Estimated by a model fitted to DFT

compound, functional, remark, ideal work of separation [J/m2]
hexagonal ScB2(11-20)/tetragonal NbAs(001) interface, ML-predicted r²SCAN+rVV10, -, 4.6
orthorhombic Ta5B6(010)/tetragonal HgCdTe2(001) [zincblende (100)] interface, ML-predicted r²SCAN+rVV10, this method failed a lab check: work of separation, 1.5
cubic Bi2Ir2O7(100)/orthorhombic Co2Si(100) interface, ML-predicted r²SCAN+rVV10, -, 2.9
cubic Ni(110)/tetragonal Ga2Te5(100) interface, ML-predicted r²SCAN+rVV10, this method failed a lab check: work of separation, 2.2
cubic Cu3Au(111)/cubic LaZn(110) interface, ML-predicted r²SCAN+rVV10, -, 2.5
I4/mcm V5Si3(101) on P63/mmc Pt2Si3(0001), ML-predicted r²SCAN+rVV10, -, 3.9
cubic Fe3O4(100)/tetragonal AlInP2(001) [zincblende (100)] interface, ML-predicted r²SCAN+rVV10, this method failed a lab check: work of separation, 1.2
cubic NaBr(100)/rhombohedral Ca2PI(10-14) interface, ML-predicted r²SCAN+rVV10, -, 0.3
hexagonal Mg(10-10)/hexagonal NbGe2(10-10) interface, ML-predicted r²SCAN+rVV10, -, 1.8
cubic DyH2(110)/cubic YNiSb(110) interface, ML-predicted r²SCAN+rVV10, this method failed a lab check: work of separation, 1.6
P-3m1 NiTe2(0001) on I4/mcm AgAuF4(112), ML-predicted r²SCAN+rVV10, this method failed a lab check: work of separation, 0.4
P6/mmm NbB2(11-20) on Fm-3m Pt(111), ML-predicted r²SCAN+rVV10, -, 4.9
orthorhombic OsP2(010)/cubic C(110) interface, ML-predicted r²SCAN+rVV10, -, 3.2
hexagonal YB2(10-11)/cubic BaMoO3(111) interface, ML-predicted r²SCAN+rVV10, -, 3.2
orthorhombic AlInN2(110) [wurtzite (10-10)]/tetragonal ZrO2(101) interface, ML-predicted r²SCAN+rVV10, -, 2
tetragonal RuO2(110)/cubic HfMo2(111) interface, ML-predicted r²SCAN+rVV10, -, 5.1